Estimates from a network trained on simulations for real and hypothetical materials:

ML-r²SCAN+D3 predicts that amorphous Ge18Sc8Se74 (remark: a learned potential made the glass) has an E_form of -0.24 eV/atom.